compound, symmetry, method, predicted band gap [eV]
BaSrPaP3, Pna2_1, ML-DFT-HSE06, 1.46
LiBiP2O7, P2_1, ML-DD-r2SCANH with spin-orbit coupling, 6.88
Cs2Mo4O13, P63, ML-DFT-HSE06, 4.14
RbNa2LaF8, P2/m, ML-DFT-HSE06, 3.87
K3HgF7, P1, ML-DFT-HSE06, 1.52
Th(TeO3)2, P2_1/c, ML-G0W0 with spin-orbit coupling, 5.68
SrMnSbF, P4/nmm, ML-DFT-HSE06, 1.48
Sr2La2V3WO12, C2/m, ML-DFT-HSE06, 0.74
SrCeBr4, C2/c, ML-DFT-HSE06, 0.57
KRbSn2S5, P1, ML-DFT-HSE06, 2.89
ZrPd6Bi, P-4, ML-DFT-HSE06, 0.00
ScAg2InS4, Imma, ML-DFT-HSE06, 1.00